Calculated results with some random noise added

Q: What does approximate HSE06 give for the F_O-V_O complex in monoclinic HfO2 (P21/c)?
A: The binding energy for E_F pinned at mid-gap is -0.59 eV.